1. zinc diselenide (110) (Pa-3)/cadmium sulfide (110) (F-43m) stack: ML-r²SCAN+rVV10 with HSE06 band edges ΔEv (ZnSe2 relative to CdS) 1.17 eV
2. zirconium triselenide (101) (P21/m)/indium phosphide (100) (F-43m) stack, lattice match 2: ML-r²SCAN+rVV10 with HSE06 band edges ΔEv (ZrSe3 relative to InP) 0.37 eV
3. palladium disulfide (001) (Pbca)/barium zirconate (100) (Pm-3m) stack: ML-r²SCAN+rVV10 with HSE06 band edges ΔEv (PdS2 relative to BaZrO3) 0.98 eV
4. Fd-3m Ge(110) on P-3m1 HfS2(0001): ML-r²SCAN+rVV10 with HSE06 band edges ΔEv (Ge relative to HfS2) 1.53 eV
5. praseodymium(III) oxide (0001) (P-3m1)/antimony telluride (0001) (R-3m) stack: ML-r²SCAN+rVV10 with HSE06 band edges (remark: 4f levels left out) ΔEv (Pr2O3 relative to Sb2Te3) -1.81 eV
6. magnesium iodide (0001) (P-3m1)/beryllium oxide (0001)B (P63mc) stack, lattice match 2: ML-r²SCAN+rVV10 with HSE06 band edges ΔEv (MgI2 relative to BeO) 0.96 eV
7. TaVO5(010) (Pnma)/SrGeTeO6(0001) (P312) stack: ML-r²SCAN+rVV10 with HSE06 band edges ΔEv (TaVO5 relative to SrGeTeO6) -2.16 eV
8. bismuth silicon oxide (100) (I23)/cadmium cyanamide (11-20) (R-3m) stack: ML-r²SCAN+rVV10 with HSE06 band edges ΔEv (Bi12SiO20 relative to CdCN2) -0.94 eV
9. P21/m HfSe3(001) on F-43m ZnSe(110): ML-r²SCAN+rVV10 with HSE06 band edges ΔEv (HfSe3 relative to ZnSe) 0.28 eV
10. Fm-3m NaF(100) on Pm-3m KMgH3(110): ML-r²SCAN+rVV10 with HSE06 band edges ΔEv (NaF relative to KMgH3) -4.00 eV
11. lead titanate (110) (Pm-3m)/zinc germanium arsenide (110) (I-42d) stack: ML-r²SCAN+rVV10 with HSE06 band edges ΔEv (PbTiO3 relative to ZnGeAs2) -2.44 eV
12. F-43m BN(110) on P63mc InN(11-20), fit 2: ML-r²SCAN+rVV10 with HSE06 band edges ΔEv (BN relative to InN) -0.73 eV
13. Pmc21 ScAlN2(110) [wurtzite (10-10)] on F-43m LuNiSb(110): ML-r²SCAN+rVV10 with HSE06 band edges ΔEv (ScAlN2 relative to LuNiSb) -2.56 eV
14. germanium telluride (11-20) (R3m)/lead telluride (100) (Fm-3m) stack: ML-r²SCAN+rVV10 with HSE06 band edges ΔEv (GeTe relative to PbTe) 0.41 eV
15. RbNdSe2(10-14) (R-3m)/lithium hydride (100) (Fm-3m) stack: ML-r²SCAN+rVV10 with HSE06 band edges (remark: 4f levels left out) ΔEv (RbNdSe2 relative to LiH) 0.33 eV
16. strontium chloride (111) (Fm-3m)/indium vanadate (010) (Cmcm) stack: ML-r²SCAN+rVV10 with HSE06 band edges ΔEv (SrCl2 relative to InVO4) 0.70 eV